Surrogate-model predictions

crystal & space group & case & method & result \\
\hline
rutile TiO2 & - & Ru(i)(0) & estimated HSE06 & migration energy 1.33 eV \\
ZrO2 & P21/c & Au migration by the interstitial mechanism, monoclinic, charge +1 & estimated HSE06 & migration energy 2.29 eV \\
SiO2 & P3221 & mobile interstitial Te with charge -2, α-quartz & surrogate r2SCAN & migration enthalpy 0.65 eV \\
germanium & - & diffusing Cl interstitials carrying total charge -1 & ML-estimated r2SCAN & rate-limiting migration barrier 1.23 eV \\
rutile SnO2 & - & 0 state of vacancy-assisted Te on O sites (with V_O) & ML-predicted HSE06 & kinetic barrier to long-range diffusion 3.26 eV \\
BN & - & interstitial Ca atoms, q = +2, zinc-blende & ML-predicted HSE06 & long-range migration barrier 2.1 eV \\
SiC & - & Sr interstitial in the +2 charge state, 3C & ML-predicted r2SCAN & migration enthalpy 2.24 eV \\
MoS2 & - & H(i), q = +1, bulk 2H & ML-estimated r2SCAN & hopping barrier for long-range diffusion 0.55 eV \\
CaF2 & Fm-3m & Mo migration by the vacancy mechanism, fluorite-type, on Ca's site, paired with a vacancy of Ca, charge +2 & estimated r2SCAN & energy barrier for diffusion (excluding formation) 2.91 eV \\
wurtzite ZnO & - & Bi(i) in the +5 charge state & estimated HSE06 & migration enthalpy 1.92 eV \\
HfO2 & - & Al interstitial [-1], monoclinic & surrogate HSE06 & migration barrier 2.16 eV \\
GaSb & F-43m & Sc migration by the vacancy mechanism, zinc-blende, on Ga's site, paired with a vacancy of Ga, charge -1 & ML-HSE06 & hopping barrier for long-range diffusion 1.82 eV \\
Y3Al5O12 & Ia-3d & vacancy-mediated Se_O (V_O partner) in the +2 charge state, garnet & surrogate r2SCAN & energy barrier for diffusion (excluding formation) 2.12 eV \\
InGaAs2 & - & interstitial Mn atoms [+3], ordered zinc-blende & ML-r2SCAN & migration energy 0.84 eV \\
Al2O3 & C2/m & diffusing I interstitials, q = +3, θ-phase & ML-r2SCAN & migration enthalpy 1.22 eV \\
Sc2O3 & - & interstitial Br, q = -1, bixbyite & estimated r2SCAN & kinetic barrier to long-range diffusion 1.71 eV \\
SrTiO3 & - & Ge_i in the 0 charge state, tetragonal & estimated HSE06 & long-range migration barrier 0.94 eV \\
ZnTe & F-43m & As(i) carrying total charge 0, zinc-blende & ML-predicted HSE06 & migration barrier 0.45 eV \\
zinc-blende GaP & - & +2 state of interstitial W atoms & ML-r2SCAN & diffusion barrier 1.45 eV \\
orthorhombic Si2N2O & - & interstitial Ti atom in charge state 0 & ML-estimated r2SCAN & migration energy 0.84 eV \\
Si & Fd-3m & migration of interstitial aluminum, diamond-cubic, charge -1 & ML-HSE06 & diffusion barrier 1.03 eV \\
Cu2O & - & Pt interstitial in the +2 charge state, cuprite & surrogate r2SCAN & diffusion barrier 1.08 eV \\
CdTe & F-43m & C in interstitial configuration carrying total charge 0, zinc-blende & ML-predicted r2SCAN & activation energy for migration 0.67 eV \\
ZnSe & - & vacancy-assisted As on Se sites (with V_Se) in charge state -1, zinc-blende & ML-r2SCAN & migration barrier 2.33 eV \\